Machine-learning estimates, not calculations

Crystal; Symmetry; System; Theory; Result
LiTaO3; R3c; Co on interstitial sites [+1], rhombohedral; estimated r2SCAN; migration energy 1.18 eV
GeO2; -; Mn_i in charge state +1, α-quartz; ML-HSE06; kinetic barrier to long-range diffusion 0.37 eV
3C-SiC; -; Mn interstitial in the 0 charge state; surrogate HSE06; migration barrier 2.41 eV
GaAs; -; vacancy-assisted Ta on Ga sites (with V_Ga) in the -1 charge state, zinc-blende; ML-predicted r2SCAN; diffusion barrier 2.02 eV